Machine-learning estimates, not calculations

We ran estimated r2SCAN+rVV10 on monoclinic TaSe3(001) deposited on hexagonal Mg(0001) and found that its work of separation W_sep is 0.97 J/m2.

When hexagonal NbN(10-12) deposited on tetragonal Ta2B(101) is calculated with estimated r2SCAN+rVV10, the work of separation W_sep is 5.03 J/m2.